Rough figures, taken from calculations and perturbed at random

Within approximate HSE06, Li at a Mg site next to a Sc_Mg substitution in MgO (Fm-3m) (remark: at or just beyond a band edge in HSE06) is found to have a transition level below conduction band (0/-1) of -0.1 eV.

Within approximate HSE06, Ge on the Si site paired with S on the C site in 4H-SiC is found to have a transition level below conduction band (+2/+1) of 0.77 eV.

S on the O site next to an Y atom occupying a Hf site in monoclinic HfO2 (P21/c) was studied in approximate HSE06 (remark: S_O–Y_Hf(+7) may not be converged; the host may rearrange around S_O–Y_Hf(+5); S_O–Y_Hf(+5) may not be converged; a level of S_O–Y_Hf may be missing), where its ε(+7/+5) measured down from the conduction band edge equals 5.01 eV.

Within approximate HSE06, La occupying one Hf site in the first coordination shell of one F atom in place of a host O atom in HfSiO4 (I41/amd) (remark: the host may rearrange around F_O–La_Hf(-2)) is found to have a transition level below conduction band (0/-2) of 1.22 eV.